Surrogate-model predictions

| Crystal | Method | Remark | Ideal work of separation [J/m²] |
|---|---|---|---|
| Ir$_{2}$P(110) (Fm$\bar{3}$m)/PtSi(101) (Pnma) interface | surrogate r²SCAN+rVV10 | - | 3.5 |
| Cu$_{2}$GeTe$_{3}$(010) (Imm2)/Ba$_{2}$BiSbO$_{6}$(11$\bar{2}$0) (R$\bar{3}$) interface | surrogate r²SCAN+rVV10 | this method failed a lab check: work of separation | 0.5 |
| LaRu$_{2}$(111) (Fd$\bar{3}$m)/MoO$_{2}$(10$\bar{1}$) (P2$_{1}$/c) interface | surrogate r²SCAN+rVV10 | - | 2.5 |
| Fm-3m Rb2TeCl6(110) on Cmc21 Sr2Nb2O7(010) | surrogate r²SCAN+rVV10 | - | 0.2 |
| TbZn(110) (Pm$\bar{3}$m)/AgAlS$_{2}$(101) (I$\bar{4}$2d) interface | surrogate r²SCAN+rVV10 | this method failed a lab check: work of separation | 1.9 |
| TlBr(100) (Pm$\bar{3}$m)/LaOF(100) (P4/nmm) interface | surrogate r²SCAN+rVV10 | - | 0.6 |
| Sr(10$\bar{1}$1) (P6$_{3}$/mmc)/LiRhO$_{2}$(10$\bar{1}$4) (R$\bar{3}$m) interface | surrogate r²SCAN+rVV10 | this method failed a lab check: work of separation | 2.3 |
| RuAl(100) (Pm$\bar{3}$m)/SrCaGe(100) (Pnma) interface | surrogate r²SCAN+rVV10 | this method failed a lab check: work of separation | 2.4 |
| MnAs(10$\bar{1}$0) (P6$_{3}$/mmc)/Ru(0001) (P6$_{3}$/mmc) interface | surrogate r²SCAN+rVV10 | - | 2.9 |
| ScAlN$_{2}$(110) (Pmc2$_{1}$) [wurtzite (10-10)]/CaWO$_{4}$(112) (I4$_{1}$/a) interface | surrogate r²SCAN+rVV10 | - | 1.2 |
| Mo$_{2}$B(101) (I4/mcm)/Y$_{3}$Ge$_{4}$(001) (Cmcm) interface | surrogate r²SCAN+rVV10 | - | 3.5 |
| Nb$_{2}$B$_{3}$(010) (Cmcm)/NiSi$_{2}$(110) (Fm$\bar{3}$m) interface | surrogate r²SCAN+rVV10 | - | 3.7 |